Estimates, from a fitted model

Columns: ML-estimated band gap [eV]; ML-estimated modulus of compression [GPa]
CsK₀.₆Rb₁.₄SiF₇, 9.2, 26.7
Ga₃Na₇Se₈, 2.7, 26.0
Ag₆Eu₄S₁₃Si₃, 2.3, 50
Ta1.8P0.2NiO6, 3.7, 216
HgIn0.6Ga3.4As4Se (R3m), 0.8, 66
Br₆Rb₃Tl, 2.4, 12.5
Cs₃DyP₀.₂V₁.₈O₈, 3.5, 43.3
CaZrBi₀.₁₅B₁.₈₅O₆, 4.8, 132
Zr₀.₀₉Zn₀.₉₁O, 3.4, 138
tetragonal In₂KP₂ (I4/mmm, No. 139), 1.2, 39.1
NaSnSbS5, 1.9, 25.2
rhombohedral S₃SnZn (R3̄, No. 148), 2.4, 40.0
orthorhombic BBrMg₂N₂ (Pbca, No. 61), 4.6, 63
As₄Na₆Nb, 1.4, 26.4
Ti(WO4)2, 3.4, 79
AlBrHg₃S₄, 2.4, 35.2